Estimates for ideal, clean interfaces

Task: estimate the estimated r2SCAN+rVV10 result for the chromium(110)/rutile-type iridium oxide (110) interface (remark: this method has passed no lab check, and failed one on pairs that react).
Answer: work of separation (WoS) 4.3 J/m²

Q: What does estimated r2SCAN+rVV10 give for orthorhombic Ag₃Sn(001) with a hexagonal nickel nitride (101̄1) overlayer?
A: The work of interfacial separation is 2.99 J/m².

Task: estimate the estimated r2SCAN+rVV10 result for Fm-3m Cu(110) on Fd-3m LaMg2(110).
Answer: work of interfacial separation 2.68 J/m²

Q: What does estimated r2SCAN+rVV10 give for cubic cesium hexachloroplumbate(IV) (111) with a tetragonal gadolinium vanadate (100) overlayer?
A: The work of interfacial separation is 0.54 J/m².

Task: estimate the estimated r2SCAN+rVV10 result for trigonal hafnium ditelluride (0001) with a cubic thorium(111) overlayer.
Answer: work of interfacial separation 1.3 J/m²

Task: estimate the estimated r2SCAN+rVV10 result for the lanthanum(001)/W5Si3-type pentatungsten trisilicide (101) interface (remark: this method has passed no lab check, and failed one on pairs that react).
Answer: work of separation (WoS) 3.29 J/m²

Q: What does estimated r2SCAN+rVV10 give for C2/c Cu6Sn5(100) on Fm-3m BaTe(100) (remark: this method failed a lab check: work of separation)?
A: The work of interfacial separation is 0.76 J/m².

Task: estimate the estimated r2SCAN+rVV10 result for cubic gallium arsenide (111)B with a hexagonal cadmium sulfide (0001)B overlayer.
Answer: work of interfacial separation 1.08 J/m²

Task: estimate the estimated r2SCAN+rVV10 result for tetragonal protactinium(110) with an orthorhombic CaAg(001) overlayer.
Answer: work of interfacial separation 2.11 J/m²

Q: What does estimated r2SCAN+rVV10 give for cubic NdHg(110) with a cubic iron(100) overlayer?
A: The work of interfacial separation is 2.71 J/m².

Task: estimate the estimated r2SCAN+rVV10 result for P3221 SiO2(10-10) on P21/m ZrSe3(001).
Answer: work of interfacial separation 0.46 J/m²

Q: What does estimated r2SCAN+rVV10 give for trigonal lead metaantimonate (112̄0) with a hexagonal molybdenum ditelluride (0001) overlayer?
A: The work of interfacial separation is 0.32 J/m².

Task: estimate the estimated r2SCAN+rVV10 result for cubic zinc chromite (100) with a cubic sodium bromide (100) overlayer.
Answer: work of interfacial separation 0.84 J/m²

Task: estimate the estimated r2SCAN+rVV10 result for tetragonal lanthanum copper oxyselenide (100) with a monoclinic hexaindium heptasulfide (100) overlayer.
Answer: work of interfacial separation 1.14 J/m²

Q: What does estimated r2SCAN+rVV10 give for trigonal cadmium metaarsenate (101̄2) with a cubic neodymium monotelluride (100) overlayer (remark: this method failed a lab check: work of separation)?
A: The work of interfacial separation is 2.12 J/m².

Q: What does estimated r2SCAN+rVV10 give for F-43m GaAs(100) on P-3m1 BaMg2Sb2(0001)?
A: The work of interfacial separation is 0.99 J/m².

Q: What does estimated r2SCAN+rVV10 give for tetragonal SmSF(001) with a tetragonal yttrium disilicide (103) overlayer (remark: this method failed a lab check: work of separation)?
A: The work of interfacial separation is 0.83 J/m².

Q: What does estimated r2SCAN+rVV10 give for rhombohedral Ba₂BiSbO₆(112̄0) with a cubic titanium cobalt antimonide (110) overlayer?
A: The work of interfacial separation is 2.12 J/m².

Q: What does estimated r2SCAN+rVV10 give for orthorhombic aluminum tetraoxycarbide (110) with an orthorhombic ruthenium diphosphide (010) overlayer?
A: The work of interfacial separation is 1.07 J/m².

Q: What does estimated r2SCAN+rVV10 give for rhombohedral RbYS₂(0001) with an orthorhombic Cs₂Se₃(110) overlayer?
A: The work of interfacial separation is 0.39 J/m².

Q: What does estimated r2SCAN+rVV10 give for cubic lanthanum monoselenide (100) with a tetragonal zirconium silicon sulfide (001) overlayer?
A: The work of interfacial separation is 1.13 J/m².

Q: What does estimated r2SCAN+rVV10 give for monoclinic BaO₂H₂(001) with a tungsten(111) (Im3̄m) overlayer (remark: this method failed a lab check: work of separation)?
A: The work of interfacial separation is 1.24 J/m².

Q: What does estimated r2SCAN+rVV10 give for monoclinic Ta₆S(101̄) with a tantalum nitride (101̄0) (P6̄2m) overlayer?
A: The work of interfacial separation is 3.99 J/m².

Q: What does estimated r2SCAN+rVV10 give for hexagonal thulium(101̄0) with a tetragonal V₃B₂(100) overlayer?
A: The work of interfacial separation is 3.61 J/m².

Q: What does estimated r2SCAN+rVV10 give for rhombohedral Ca₂PI(101̄4) with a cubic PrMg₂(110) overlayer (remark: this method failed a lab check: work of separation)?
A: The work of interfacial separation is 0.94 J/m².

Q: What does estimated r2SCAN+rVV10 give for orthorhombic Cu₃Sn(100) with a cubic TbMg(110) overlayer?
A: The work of interfacial separation is 2.27 J/m².

Q: What does estimated r2SCAN+rVV10 give for hexagonal gallium nitride (112̄0) with a tetragonal MnIr(112) overlayer (remark: this method failed a lab check: work of separation)?
A: The work of interfacial separation is 2.5 J/m².

Task: estimate the estimated r2SCAN+rVV10 result for Pnma Co2Si(100) on Fm-3m Pd(100).
Answer: work of interfacial separation 4.27 J/m²

Q: What does estimated r2SCAN+rVV10 give for hexagonal rhenium(101̄1) with a hexagonal NdGa₂(101̄1) overlayer?
A: The work of interfacial separation is 3.68 J/m².

Q: What does estimated r2SCAN+rVV10 give for Ni(111) on Ti2N(111) (anti-rutile structure) (remark: this method has passed no lab check, and failed one on pairs that react)?
A: The work of separation (WoS) is 3.71 J/m².

Task: estimate the estimated r2SCAN+rVV10 result for tetragonal ditantalum boride (211) with a hexagonal osmium(101̄1) overlayer.
Answer: work of interfacial separation 6.22 J/m²

Q: What does estimated r2SCAN+rVV10 give for P-6m2 InSe(0001) on P63mc AlN(0001)A?
A: The work of interfacial separation is 0.32 J/m².